Learned estimates of DFT results for materials that may not exist.

La4Mo6RhSe10 (R3m) by ML-r2SCAN => shear modulus 34.3 GPa
TiPt3Sb5 (P1) by ML-r2SCAN+rVV10 => shear modulus 56 GPa
NaCa4(GaO3)3 (P1) by ML-r2SCAN => shear modulus 41.4 GPa
Ti2MoIr (P4_2/mmc) by ML-r2SCAN => shear modulus 95 GPa